{"formula": "AgHg2TiBr6", "sg": "P3121", "xc": "ML-r²SCAN+rVV10 shifted to the HSE06 gap", "refractive index for 589 nm light polarised normal to the c axis": 2.51}
{"formula": "RaZnAsF", "sg": "#129", "xc": "ML-r²SCAN shifted to the HSE06 gap", "refractive index for 589 nm light polarised normal to the c axis": 3.12}
{"formula": "Ni2Al2Se4Te", "sg": "#164", "xc": "ML-r²SCAN+rVV10 shifted to the HSE06 gap", "refractive index for 589 nm light polarised normal to the c axis": 3.51}
{"formula": "KLiHfF6", "sg": "#163", "xc": "ML-r²SCAN shifted to the HSE06 gap", "refractive index for 589 nm light polarised normal to the c axis": 1.41}
{"formula": "PtF3", "sg": "#148", "xc": "ML-r²SCAN shifted to the HSE06 gap", "refractive index for 589 nm light polarised normal to the c axis": 2.56}
{"formula": "TlScS2", "sg": "R-3m", "xc": "ML-r²SCAN+rVV10 shifted to the HSE06 gap", "refractive index for 589 nm light polarised normal to the c axis": 2.97}
{"formula": "CaEuCu2Te2F2", "sg": "#99", "xc": "ML-r²SCAN shifted to the HSE06 gap", "refractive index for 589 nm light polarised normal to the c axis": 2.67}
{"formula": "Tl3CdNiAgCl8", "sg": "#143", "xc": "ML-r²SCAN+U+rVV10 shifted to the HSE06 gap", "refractive index for 589 nm light polarised normal to the c axis": 2.08}
{"formula": "MgBO2F", "sg": "#121", "xc": "ML-r²SCAN shifted to the HSE06 gap", "refractive index for 589 nm light polarised normal to the c axis": 1.51}
{"formula": "DyBi2O4Br", "sg": "#123", "xc": "ML-r²SCAN shifted to the HSE06 gap", "refractive index for 589 nm light polarised normal to the c axis": 2.40}
{"formula": "Sr6HfTe10W", "sg": "I-4", "xc": "ML-r²SCAN shifted to the HSE06 gap", "refractive index for 589 nm light polarised normal to the c axis": 3.05}
{"formula": "CsYPo2", "sg": "#166", "xc": "ML-r²SCAN shifted to the HSE06 gap + SOC", "refractive index for 589 nm light polarised normal to the c axis": 3.53}
{"formula": "RbNaTiF6", "sg": "#149", "xc": "ML-r²SCAN shifted to the HSE06 gap", "refractive index for 589 nm light polarised normal to the c axis": 1.43}
{"formula": "Zr6SnO2F22", "sg": "#186", "xc": "ML-r²SCAN shifted to the HSE06 gap", "refractive index for 589 nm light polarised normal to the c axis": 1.72}
{"formula": "ordered Cs0.5Rb0.5H", "sg": "#123", "xc": "ML-r²SCAN+rVV10 shifted to the HSE06 gap", "refractive index for 589 nm light polarised normal to the c axis": 1.74}
{"formula": "Mg18GeSe6S13", "sg": "#161", "xc": "ML-r²SCAN+rVV10 shifted to the HSE06 gap", "refractive index for 589 nm light polarised normal to the c axis": 2.34}